Surrogate-model predictions

Task: estimate the ML-r2SCAN+rVV10 result for Sn(101)/Pd(100).
Answer: work of separation 3.5 J/m²

Q: What does ML-r2SCAN+rVV10 give for Imma Zn2SnO4(010) [spinel (110)] on F-43m BAs(110)?
A: The work of separation is 2.69 J/m².

Task: estimate the ML-r2SCAN+rVV10 result for Pd₃Sn(111)/TmAu(110).
Answer: work of separation 2.9 J/m²

Q: What does ML-r2SCAN+rVV10 give for TiIr₃(100)/ThN(100)?
A: The work of separation is 3.76 J/m².

Task: estimate the ML-r2SCAN+rVV10 result for Co₂B(101)/Ru₇B₃(112̄0).
Answer: work of separation 4.81 J/m²

Task: estimate the ML-r2SCAN+rVV10 result for Ti₃AlC(100)/YB₄(100).
Answer: work of separation 2.74 J/m²

Task: estimate the ML-r2SCAN+rVV10 result for TiAlN₂(001) [rock salt (100)]/ZrIr₃(100).
Answer: work of separation 3.9 J/m²

Q: What does ML-r2SCAN+rVV10 give for Fd-3m LiZn(100) on P-6m2 MoP(0001)?
A: The work of separation is 2.97 J/m².

Q: What does ML-r2SCAN+rVV10 give for LuRh₂(111)/WN(101̄0)?
A: The work of separation is 2.77 J/m².

Task: estimate the ML-r2SCAN+rVV10 result for YIr₂(111)/Cu₃Au(100).
Answer: work of separation 3.38 J/m²

Task: estimate the ML-r2SCAN+rVV10 result for Im-3m Ta(110) on Pm-3m TiIr3(111).
Answer: work of separation 5.74 J/m²

Q: What does ML-r2SCAN+rVV10 give for F-43m InSb(111)A on R-3m RbLaSe2(0001)?
A: The work of separation is 0.26 J/m².

Task: estimate the ML-r2SCAN+rVV10 result for YB₁₂(111)/WS₂(0001) (remark: this method failed a lab check: work of separation).
Answer: work of separation 0.54 J/m²

Task: estimate the ML-r2SCAN+rVV10 result for NdZn(110)/PbI₂(0001) [4H polytype] (remark: this method failed a lab check: work of separation).
Answer: work of separation 0.8 J/m²

Task: estimate the ML-r2SCAN+rVV10 result for VFeSb(110)/K₂MgH₄(001).
Answer: work of separation 0.8 J/m²

Q: What does ML-r2SCAN+rVV10 give for Nb₅B₆(010)/In(001)?
A: The work of separation is 3.34 J/m².

Q: What does ML-r2SCAN+rVV10 give for TiAl₃(001)/AgGaTe₂(101) (remark: this method failed a lab check: work of separation)?
A: The work of separation is 1.8 J/m².

Q: What does ML-r2SCAN+rVV10 give for BaSrTi₂O₆(100) [perovskite (110)]/rhombohedral MoS₂(0001)?
A: The work of separation is 0.39 J/m².

Q: What does ML-r2SCAN+rVV10 give for MgTiO₃(011̄2)/NaHF₂(112̄0)?
A: The work of separation is 0.96 J/m².

Q: What does ML-r2SCAN+rVV10 give for P4/mbm YB4(110) on Fm-3m Co2MnSi(111)?
A: The work of separation is 4.14 J/m².

Task: estimate the ML-r2SCAN+rVV10 result for BaAg₂(011)/Nb₂C(201).
Answer: work of separation 1.91 J/m²

Q: What does ML-r2SCAN+rVV10 give for Mo₂C(101)/CaH₂(001) (remark: this method failed a lab check: work of separation)?
A: The work of separation is 2.29 J/m².

Task: estimate the ML-r2SCAN+rVV10 result for I4/mmm TiGa3(101) on P-3m1 SrMg2N2(0001) (remark: this method failed a lab check: work of separation).
Answer: work of separation 1.24 J/m²

Task: estimate the ML-r2SCAN+rVV10 result for Fm-3m YP(100) on P-4m2 InGaAs2(100) [zincblende (110)] (remark: this method failed a lab check: work of separation).
Answer: work of separation 0.95 J/m²